# Neural-network predictions for materials that may not exist (not simulated directly)

1. KIrS2 (R-3m): ML-r2SCAN and HSE06 static permittivity 9.8
2. KBa2UO5 (Immm): ML-r2SCAN+U and HSE06 static permittivity 19.1
3. PbPtF6 (R-3m): ML-r2SCAN meta-GGA static permittivity 15.2
4. CuAlS2 (I-42d): ML-r2SCAN meta-GGA static permittivity 7.8
5. K2SiF6 (Fm-3m): ML-r2SCAN meta-GGA static permittivity 4.76
6. Pb2OBrF (Cmme): ML-r2SCAN meta-GGA static permittivity 25.4
7. LaGd2Zr2FeCu2O12 (P-1): ML-r2SCAN+U, with HSE06's ε∞ static permittivity 30.0
8. NaGd3Ti2Sb2O14 (C2/m): ML-r2SCANh static permittivity 37.3
9. Ca5Ni2O9 (P321): ML-r2SCAN+U and HSE06 static permittivity 13.9
10. Mn2InMo3Se8 (R-3m): ML-r2SCAN, with HSE06's ε∞ static permittivity 12.1
11. Ca2SiS4 (Fddd): ML-r2SCAN meta-GGA static permittivity 9.4
12. SrTiO3 (R-3): ML-r2SCAN+U and HSE06 static permittivity 20.8
13. MnHgAsS3 (Cc): ML-r2SCAN meta-GGA static permittivity 16.0
14. Sc2NiPdSb2 (Pm): ML-r2SCAN meta-GGA static permittivity 21.9
15. ErNiO3 (P21/c): ML-r2SCAN+U and HSE06 static permittivity 19.8
16. YCu3Sc2S6 (R3): ML-r2SCAN and HSE06 static permittivity 16.4
17. CrRePo2W7O30 (P1): ML-PBEsol+U static permittivity 30.1
18. Sr6AsP3 (R3): ML-r2SCAN and r2SCAN+rVV10 static permittivity 11.4
19. Tm2O2Se (P-3m1): ML-r2SCAN meta-GGA static permittivity 13.2
20. ZnInBiO4 (Cmcm): ML-r2SCANh static permittivity 26.2
21. Na2LiHo2FeF12 (P2/m): ML-r2SCAN0 static permittivity 7.9
22. BaAgSF (P4/nmm): ML-r2SCAN meta-GGA static permittivity 15.9
23. Sr3Zn3Te2Se4O24 (P-1): ML-r2SCAN+U and HSE06 static permittivity 10.3
24. Er2O2Te (I4/mmm): ML-r2SCAN meta-GGA static permittivity 24.3